I$\bar{4}$3d Sc$_{4}$C$_{3}$(100) on R$\bar{3}$m CsICl$_{2}$(12$\bar{3}$2) by ML-r2SCAN+rVV10 with HSE06 band edges → barrier height for holes going from Sc$_{4}$C$_{3}$ to CsICl$_{2}$ 2.15 eV
P4$_{2}$/mnm MgTa$_{2}$O$_{6}$(101) on R$\bar{3}$m CdCN$_{2}$(01$\bar{1}$2) by ML-r2SCAN+rVV10 with HSE06 band edges → barrier height for holes going from MgTa$_{2}$O$_{6}$ to CdCN$_{2}$ -1.54 eV
Fm$\bar{3}$m PbSe(100) on P$\bar{4}$m2 InGaSb$_{2}$(001) [zincblende (100)] by ML-r2SCAN+rVV10 with HSE06 band edges → barrier height for holes going from PbSe to InGaSb$_{2}$ -0.65 eV
I4/mmm Ba2ZnN2(101) on Pnma SrCaGe(100) by ML-r2SCAN+rVV10 with HSE06 band edges → barrier height for holes going from Ba$_{2}$ZnN$_{2}$ to SrCaGe -1.11 eV